Surrogate-model predictions

HfZrO4, interstitial Re atoms [+1], ordered ferroelectric
functional: ML-estimated r2SCAN
diffusion barrier: 2.28 eV

wurtzite BeO, In substituting for Be next to a vacant Be site
functional: ML-predicted HSE06
complex binding energy for total charge +2: 0.14 eV

rutile GeO2, complex of a Be atom at an interstitial site and an extra, interstitial Fe atom
functional: estimated HSE06
energy lowering upon pairing, Be_i(+2) + Fe_i(+2) → Be_i–Fe_i(+4): -1.01 eV

monoclinic ZrO2, Mg_Zr-Te_O complex
functional: estimated HSE06
remark: shallow levels aren't counted
+2/0 level, VBM-referenced: 1.95 eV